RuSb on diamond(001) / ML-r²SCAN with HSE06 band edges (remark: this method failed a lab check) / Φ_Bn 4.5 eV
Mn₃Mo₂Ru (space group P4/mmm, tetragonal) / ML-r2SCAN meta-GGA / incompressibility 164 GPa
V₂W₂O₁₁ (space group Pnma, orthorhombic) / ML-r2SCAN meta-GGA / CBM effective mass 1.0 m₀
La₁₅Ni₂₃Sn₃P₁₈Pt (space group P3m1, trigonal) / ML-r2SCAN meta-GGA / incompressibility 115 GPa
Sr₇ZnF₁₆ (space group Fm-3m, cubic), (211)-oriented surface / ML-r2SCAN meta-GGA / surface energy per unit area 0.6 J/m²
Zn₄Cu₂S₃O₃ (space group Cmc2₁, orthorhombic) / ML-DD-r²SCANH with spin-orbit coupling / predicted electronic band gap 1.2 eV
Sr3ScBi3 (space group P213) / ML-HSE06 hybrid DFT / predicted electronic band gap 1.3 eV
Pd₁₂Cu₆Ga (space group R-3, rhombohedral) / ML-r2SCAN meta-GGA / predicted electronic band gap 0.0 eV